* tetragonal GeO2 (110) on tetragonal InGaSb2 (112) [zincblende (110)]: ML-r2SCAN+rVV10 with HSE06 band edges ΔEv (film relative to the substrate) -3.28 eV
* P-AuBr (001) on trigonal La2O3 (0001): ML-r2SCAN+rVV10 with HSE06 band edges ΔEv (film relative to the substrate) 0.48 eV